Surrogate-model predictions

cubic diamond (carbon), C_i-Bi_C
functional: surrogate HSE
E_bind (energy released on pairing) for Bi_C^{+1} + C_i^{+1} → (Bi_C–C_i)^{+2}: 1.08 eV

diamond cubic silicon, Mn_i-H_i
functional: estimated HSE
E_bind (energy released on pairing) for EF at the VBM: 0.57 eV

monoclinic hafnium oxide, Lu_Hf-C_Hf
functional: ML-HSE
E_bind (energy released on pairing) for C_Hf^{0} + Lu_Hf^{-1} → (C_Hf–Lu_Hf)^{-1}: 0.48 eV

zircon-type hafnium silicate, Te interstitial migration, charge state 0
functional: surrogate r²SCAN
migration barrier: 0.4 eV

wurtzite AlN (P63mc), Mo on Al's site next to interstitial Co
functional: ML-predicted HSE
remark: shallow levels aren't counted
transition level ε(+2/+1) measured from the VBM: 2.51 eV

alpha-quartz silica, v_Si-Ba_Si
functional: ML-estimated HSE
E_bind (energy released on pairing) for Ba_Si^{+2} + v_Si^{0} → (Ba_Si–v_Si)^{+2}: 4.9 eV

β-silicon nitride (P63/m), v_Si-In_Si
functional: ML-predicted HSE
remark: shallow levels aren't counted
transition level ε(-1/-2) measured down from the CBM: 3.95 eV

wurtzite GaN (P63mc), Y on Ga's site next to a vacancy of Ga
functional: ML-HSE
E_bind (energy released on pairing) for Y_Ga^{0} + v_Ga^{0} → (Y_Ga–v_Ga)^{0}: 0.57 eV

rock-salt magnesium oxide, N_i-Be_Mg
functional: ML-predicted HSE
E_bind (energy released on pairing) for Be_Mg^{+1} + N_i^{+2} → (Be_Mg–N_i)^{+3}: 2.1 eV

monoclinic zirconia (P21/c), Zr_i-Si_Zr
functional: surrogate HSE
remark: shallow levels aren't counted
transition level ε(0/-1) measured from the VBM: 4.81 eV

α-alumina (R-3c), v_Al-Se_O
functional: surrogate HSE
E_bind (energy released on pairing) for Se_O^{+1} + v_Al^{-2} → (Se_O–v_Al)^{-1}: 4.01 eV

h-boron nitride (P63/mmc), Si_B-La_B
functional: surrogate HSE
E_bind (energy released on pairing) for La_B^{0} + Si_B^{0} → (La_B–Si_B)^{0}: 0.8 eV